MnGd2TeO8 in Cmmm, at 300 K
functional: ML-r²SCAN+U
phonon frequency below which 90% of the heat is carried: 205 cm⁻¹

Ba7CaZn4Bi3As2P3 in C2/m, T/K = 300
functional: ML-r²SCAN+rVV10
phonon frequency below which 90% of the heat is carried: 91 cm⁻¹

Sc2O2(SO3) in P21/c, at 300 K
functional: ML-r²SCAN+U
phonon frequency below which 90% of the heat is carried: 250 cm⁻¹

BaLu2NiO5 in P-1, T/K = 300
functional: ML-r2SCAN
phonon frequency below which 90% of the heat is carried: 194 cm⁻¹

Pr2WO6 in P42/mnm, T/K = 300
functional: ML-r2SCAN
phonon frequency below which 90% of the heat is carried: 173 cm⁻¹

HgGa2S4 in I-4, T/K = 300
functional: ML-r²SCAN+rVV10
phonon frequency below which 90% of the heat is carried: 84 cm⁻¹

Ba4HfAs4 in P-43n, T/K = 300
functional: ML-r²SCAN+rVV10
phonon frequency below which 90% of the heat is carried: 56.0 cm⁻¹

SrCd(SeO3)2 in C2/c, T/K = 300
functional: ML-r2SCAN
phonon frequency below which 90% of the heat is carried: 137 cm⁻¹